Properties predicted by machine learning for materials that may not exist.

When non-crystalline As-Se-S (27 at.% Se and 23 at.% S, balance As) is calculated with ML-r²SCAN (remark: a learned potential made the glass), the static dielectric constant is 10.5.
When MgZnS2 (Pmn21, No. 31) is calculated with ML-r2SCAN+rVV10, the mean lattice thermal conductivity with one isotope of each element at 300 K by the Boltzmann equation in r2SCAN is 15.4 W/(m K).
When Ta2N (P4/nmm, No. 129) is calculated with ML-GGA-PBEsol, the bulk modulus is 295 GPa.
We ran ML-r²SCAN on a (10-1) slab of Cu4Al11 (P-1, No. 2) and found that its work function is 4.23 eV.
When GdZrRuB6 (Pmma, No. 51) is calculated with ML-r²SCAN, the formation energy is -0.75 eV per atom.
We ran ML-r²SCAN on SrLi6Ca8Mg2Ga4 (Cm, No. 8) and found that its formation energy is -0.22 eV per atom.
When Sb6IrO12 (R-3, No. 148) is calculated with ML-HSE, the electronic permittivity is 5.29.
When a strontium atom occupying a silver lattice site (SrAg) in AgCuInGaTe4 (I-4, No. 82) is calculated with ML-HSE (remark: further charges may be stable), the transition level above valence band (+1/0) is 1.09 eV.